Machine-learning estimates, not calculations

We ran estimated r2SCAN+rVV10 on a Ni₃Se₂ (01-12)/Ca₂PI (10-14) junction (remark: this method failed a lab check: work of separation) and found that its work of separation per unit area is 0.65 J m-2.

We ran estimated r2SCAN+rVV10 on P63/mcm Hf5Ge3(10-10) on Pm-3m Ti3AlN(100) and found that its work of separation per unit area is 3.39 J m-2.

When a TiN (100)/MgAg (110) junction is calculated with estimated r2SCAN+rVV10, the work of separation per unit area is 1.21 J m-2.

When a CaAg (010)/HfSiO₄ (110) junction is calculated with estimated r2SCAN+rVV10 (remark: this method failed a lab check: work of separation), the work of separation per unit area is 0.97 J m-2.

We ran estimated r2SCAN+rVV10 on R-3m Sb2Te3(0001) on Fm-3m SrCl2(111) and found that its work of separation per unit area is 0.19 J m-2.

We ran estimated r2SCAN+rVV10 on Pm-3m TiRe(100) on P42/mnm MgSb2O6(100) (remark: this method failed a lab check: work of separation) and found that its work of separation per unit area is 4.17 J m-2.

We ran estimated r2SCAN+rVV10 on F-43m ScPtSb(100) on I4/mmm Rb2HgO2(001) and found that its work of separation per unit area is 0.3 J m-2.

We ran estimated r2SCAN+rVV10 on a NiSi (011)/ZnF₂ (110) junction (remark: this method failed a lab check: work of separation) and found that its work of separation per unit area is 0.95 J m-2.

When an Al (111)/Na₂S₅ (001) junction is calculated with estimated r2SCAN+rVV10 (remark: this method failed a lab check: work of separation), the work of separation per unit area is 1.3 J m-2.

When C2/m Ni3Sn4(001) on Pm-3m ThRh3(100) is calculated with estimated r2SCAN+rVV10, the work of separation per unit area is 4.56 J m-2.

When a RbI (100)/NaNO₃ (10-14) junction is calculated with estimated r2SCAN+rVV10, the work of separation per unit area is 0.26 J m-2.

When a BaZnOS (011)/trigonal La₂O₃ (01-11) junction is calculated with estimated r2SCAN+rVV10, the work of separation per unit area is 0.86 J m-2.

We ran estimated r2SCAN+rVV10 on a tetragonal PbTiO₃ (100)/cubic ZnS (110) junction and found that its work of separation per unit area is 0.72 J m-2.

When Fm-3m KI(110) on Fm-3m KH(100) is calculated with estimated r2SCAN+rVV10, the work of separation per unit area is 0.2 J m-2.

When a ZrIr₃ (100)/Ca₃WO₆ (001) junction is calculated with estimated r2SCAN+rVV10 (remark: this method failed a lab check: work of separation), the work of separation per unit area is 2.53 J m-2.

We ran estimated r2SCAN+rVV10 on Cr (110) on top of Mo₂B (101) (CuAl2 structure) (remark: this method has passed no lab check, and failed one on pairs that react) and found that its interface separation energy is 4.3 J m-2.

We ran estimated r2SCAN+rVV10 on a TiC (100)/BaHfN₂ (001) junction (remark: this method failed a lab check: work of separation) and found that its work of separation per unit area is 1.16 J m-2.

We ran estimated r2SCAN+rVV10 on Ti(0001) on Li-ended LiAlO2(101) (γ-LiAlO2 structure) (remark: this method failed a lab check: a work of adhesion's change between two substrates) and found that its interface separation energy is 1.35 J m-2.

When a Ga (100)/Ba₃SnO (111) junction is calculated with estimated r2SCAN+rVV10, the work of separation per unit area is 1.69 J m-2.

We ran estimated r2SCAN+rVV10 on a Sb (0001)/Ra (110) junction and found that its work of separation per unit area is 0.8 J m-2.

We ran estimated r2SCAN+rVV10 on a tetragonal YSi₂ (001)/Ni₃Sn₄ (100) junction and found that its work of separation per unit area is 2.8 J m-2.

We ran estimated r2SCAN+rVV10 on a HfH₂ (101)/HfW₂ (100) junction and found that its work of separation per unit area is 3.25 J m-2.

We ran estimated r2SCAN+rVV10 on P63/mmc TiSe(10-10) on P-62m TaN(10-11) and found that its work of separation per unit area is 1.86 J m-2.

When a Hf₂Si (211)/RbHoS₂ (0001) junction is calculated with estimated r2SCAN+rVV10 (remark: this method failed a lab check: work of separation), the work of separation per unit area is 0.29 J m-2.

We ran estimated r2SCAN+rVV10 on a ZrPtGe (100)/Bi₂O₃ (10-1) junction (remark: this method failed a lab check: work of separation) and found that its work of separation per unit area is 3.29 J m-2.

When an Au (100)/V₈N (100) junction is calculated with estimated r2SCAN+rVV10, the work of separation per unit area is 4.28 J m-2.

We ran estimated r2SCAN+rVV10 on a LaNi₂ (100)/SrGd₂O₄ (001) junction (remark: this method failed a lab check: work of separation) and found that its work of separation per unit area is 1.36 J m-2.

When Pm-3m Pd3Sn(111) on P4/mmm MnPt(001) is calculated with estimated r2SCAN+rVV10, the work of separation per unit area is 3.36 J m-2.

When a Mo₃Ga (110)/SiC (110) [F-43m] junction is calculated with estimated r2SCAN+rVV10 (remark: this method failed a lab check: work of separation), the work of separation per unit area is 4.02 J m-2.

When a Cu₂GeS₃ (010)/Na₂PtO₂ (010) junction is calculated with estimated r2SCAN+rVV10, the work of separation per unit area is 0.78 J m-2.

We ran estimated r2SCAN+rVV10 on a Zr₅Si₃ (10-10)/PrBr₃ (10-11) junction (remark: this method failed a lab check: work of separation) and found that its work of separation per unit area is 1.46 J m-2.

When an YZn (100)/hexagonal ZnS (10-10) [4H polytype] junction is calculated with estimated r2SCAN+rVV10 (remark: this method failed a lab check: work of separation), the work of separation per unit area is 2.09 J m-2.